ML estimates

Q: What does ML-r2SCAN+U give for tetragonal F₇K₃Mg₂ (I4/mmm, tetragonal)?
A: The elastic constant (C66) is 36.4 GPa.

Q: What does ML-DFT (r2SCAN) give for monoclinic BaO₈TiV₂ (C2/m, monoclinic)?
A: The elastic constant (C66) is 34.3 GPa.

Task: estimate the ML-DFT (r2SCAN) result for monoclinic Ba₂BiSn₂ (C2/m, monoclinic).
Answer: elastic constant (C66) 17.8 GPa

Q: What does ML-DFT (r2SCAN) give for tetragonal Cu₂MgScZn (I4̄m2, tetragonal)?
A: The elastic constant (C66) is 52.4 GPa.